## BaAl2O4 (P63), neutral O vacancy, O-rich
ML-r²SCAN results
change in total magnetization: 0.00 Bohr magnetons

## Ag2BGaMg4O4Se4 (P-4m2, no. 115), neutral Se vacancy defect (VSe), Se-rich chemical potentials
ML-r²SCAN+rVV10 results
change in total magnetization: 0.00 Bohr magnetons

## CaFeMn5P2Si (P-4m2, no. 115), neutral Fe vacancy defect (VFe), Fe-rich chemical potentials
ML-r²SCAN results
change in total magnetization: 1.53 Bohr magnetons

## Al2B2Co5In (P4/mbm, no. 127), neutral Al vacancy defect (VAl), Al-rich chemical potentials
ML-r²SCAN results
change in total magnetization: 0.01 Bohr magnetons

## LaAuAl (Pnma), neutral Al vacancy, Al-rich
ML-r²SCAN results
change in total magnetization: 0.00 Bohr magnetons

## Sr3NiCoO6 (C2/c), neutral Ni vacancy, Ni-rich
ML-r²SCAN+U results
change in total magnetization: -3.54 Bohr magnetons

## pyrite-type germanium dioxide, neutral O vacancy defect (VO), O-rich chemical potentials
ML-r²SCAN results
change in total magnetization: -0.01 Bohr magnetons

## Al2Ga5 (P4/mbm, no. 127), neutral Al vacancy defect (VAl), Al-rich chemical potentials
ML-r²SCAN results
change in total magnetization: 0.00 Bohr magnetons

## Ir13Sc3 (Amm2, no. 38), neutral Ir vacancy defect (VIr), Ir-rich chemical potentials
ML-r²SCAN results
change in total magnetization: 0.00 Bohr magnetons

## GeNiSr (Pnma, no. 62), neutral Ge vacancy defect (VGe), Ge-rich chemical potentials
ML-r²SCAN results
change in total magnetization: 0.00 Bohr magnetons

## Hf7Si9Zn8 (Ccc2, no. 37), neutral Zn vacancy defect (VZn), Zn-rich chemical potentials
ML-r²SCAN results
change in total magnetization: -0.01 Bohr magnetons

## F2SeTi (P21, no. 4), neutral F vacancy defect (VF), F-rich chemical potentials
ML-r²SCAN results
change in total magnetization: 0.98 Bohr magnetons

## Na3S (P6322, no. 182), neutral S vacancy defect (VS), S-rich chemical potentials
ML-r²SCAN results
change in total magnetization: 0.01 Bohr magnetons

## LaRh6Sn3Sb (P-6m2), neutral Sn vacancy, Sn-rich
ML-r²SCAN results
change in total magnetization: 0.00 Bohr magnetons

## LAMOX (Pbcn, no. 60), neutral Mo vacancy defect (VMo), Mo-rich chemical potentials
ML-r²SCAN results
change in total magnetization: 0.06 Bohr magnetons

## Al4PdY5 (P4/mmm, no. 123), neutral Pd vacancy defect (VPd), Pd-rich chemical potentials
ML-r²SCAN results
change in total magnetization: 0.00 Bohr magnetons